# Neural-network predictions for possibly hypothetical materials

With ML-r²SCAN+rVV10 with HSE06 band edges, we obtain for a film of ZrRh3 (110) on cubic CdSe (110) (remark: this method failed a lab check) an n-type Schottky barrier height of -0.12 eV.

With ML-r²SCAN+rVV10, we obtain for rhombohedral C8H17N5O2 (R3m) a bulk modulus B of 16.3 GPa.

Calculations on amorphous Si53Ge20Te27 with ML-r²SCAN (remark: a learned potential made the glass) yield an ε(0) of 16.5.

With ML-r²SCAN with HSE06's shift, we obtain for amorphous Ge48Hf27Sr25 oxide (remark: a learned potential made the glass; this method failed a lab check) an estimated optical band gap Eg from the Tauc plot of 4.96 eV.

With ML-r²SCAN, we obtain for monoclinic ordered Ga0.5Al0.5PO4 (C2) (at 300 K) an isotopically pure κph of 1.87 W/mK.

Calculations on Cs2As2Pd3W3Se16 (R3m) (at 300 K) with ML-r²SCAN+rVV10 yield an isotopically pure κph of 0.68 W/mK.

With ML-r²SCAN with HSE06's shift, we obtain for amorphous Sb26As26Te35S13 (remark: a learned potential made the glass; this method failed a lab check) an estimated optical band gap Eg from the Tauc plot of 0.74 eV.

Calculations on monoclinic MnAs3(PO4)4 (Pm) with ML-r²SCAN+U yield an electron effective mass m* of 3.4 m_e.

Calculations on the (012) surface plane of orthorhombic Hf3C2 (Fddd) with ML-r²SCAN yield an O adsorption energy (r2SCAN) of -3.46 eV.

Calculations on the (11-1) surface plane of monoclinic Co3Cu5In16 (Cm) with ML-GGA-PBEsol yield a work function φ of 4.19 eV.

With ML-HSE06 with spin–orbit coupling, we obtain for the junction between InSb and InAlSb (In fraction 0.8125), strained to In0.3125Ga0.6875Sb (001) (remark: this method failed a lab check) a barrier height for holes going from InSb to In0.8125Al0.1875Sb of 0.14 eV.

Calculations on the (11-20) surface plane of rhombohedral CaZnTeS (R3m) with ML-r²SCAN+rVV10 yield a valence band maximum below the vacuum level of 4.97 eV.

With ML-HSE, we obtain for MnInGaF6 (P312) an electronic part of the relative permittivity (εel) of 2.40.

Calculations on I4/mcm CsN3(100) on Pnma GeS(001) with ML-r²SCAN+rVV10 with HSE06 band edges yield a barrier height for holes going from CsN3 to GeS of -1.50 eV.

Calculations on hexagonal BaCuAs (P-6m2) with ML-r²SCAN, quasi-harmonic to first order yield an αV/3 at room temperature (r2SCAN) of 14.6 10⁻⁶/K.

With ML-r²SCAN+rVV10 with HSE06 band edges, we obtain for Se incorporated on the Sb sublattice in cubic Ba2AgSb (Fm-3m) (in the growth that favours it most) (remark: further charges may be stable) a formation energy with the Fermi level at midgap of 1.08 eV.

Calculations on the TiO2 (110) [P42/mnm]/Ga2S3 (010) interface with ML-r²SCAN+rVV10 with HSE06 band edges yield a barrier height for holes going from TiO2 to Ga2S3 of -1.97 eV.

Calculations on the (110) surface plane of tetragonal TaBTe4 (I41/amd) (from the bulk band edges) with ML-r²SCAN yield a valence band maximum below the vacuum level of 4.96 eV.

With ML-r²SCAN+rVV10 with HSE06 band edges, we obtain for the Ge (110)/MgSc2S4 (110) interface a barrier height for holes going from Ge to MgSc2S4 of 2.27 eV.

Calculations on Mg2InH2 (I4/mmm) with ML-r²SCAN yield a room-temperature resistivity of 11.6 μΩ·cm.

With ML-r²SCAN, we obtain for the (111) surface of Tb2Ta9Ge3 (C2/c) a surface energy σ of 2.01 J/m^2.

Calculations on Pa-3 MgTe2(110) on Fd-3m La2Hf2O7(110) with ML-r²SCAN+rVV10 with HSE06 band edges yield a barrier height for holes going from MgTe2 to La2Hf2O7 of 2.39 eV.

With ML-r²SCAN+rVV10, we obtain for rhombohedral BaPr3Cu4 (R-3m) (remark: 4f levels left out) an estimated band gap of 0.00 eV.

With ML-r²SCAN, quasi-harmonic to first order, we obtain for hexagonal ScZr3N4 (P6/mmm) an αV/3 at room temperature (r2SCAN) of 6.6 10⁻⁶/K.

Calculations on t-ZrO2 (100) on KNdS2 (10-11), coincidence cell 2 with ML-r²SCAN+rVV10 (remark: this method failed a lab check) yield a work of separation (WoS) of 0.80 J/m^2.

With ML-r²SCAN with HSE06's shift, we obtain for amorphous Si55Zr29Ti16 oxide (remark: a learned potential made the glass; this method failed a lab check) an estimated optical band gap Eg from the Tauc plot of 4.67 eV.

With ML-GGA-PBEsol, we obtain for HfRe3C2 (P63/mmc) an estimated band gap of 0.00 eV.

With ML-r²SCAN, we obtain for orthorhombic Sr3Ga2P4 (Cmce) a mh* of 0.55 m_e.

Calculations on the (10-11) surface of Ag6Zn2Ga3 (R-3m) with ML-r²SCAN yield a surface energy σ of 0.76 J/m^2.

Calculations on monoclinic Sc4SbSeCl4 (P2/m) with ML-r²SCAN yield a bulk modulus B of 21.1 GPa.

Calculations on the (10-12) surface of AsTl (P6/mmm) with ML-r²SCAN yield a work function φ of 4.06 eV.

With ML-r²SCAN on a learned potential's paths, we obtain for O migration by the interstitial mechanism in PtRhO4 (Cmmm) (path: the easiest) a migration barrier Em of 0.83 eV.